Estimated by a model fitted to DFT

ML-HSE06 run on monoclinic ZrO2, Hf_Zr-Ni_Zr pair (remark: shallow levels aren't counted) finished: thermodynamic -2/-3 level above the valence band = 5.02 eV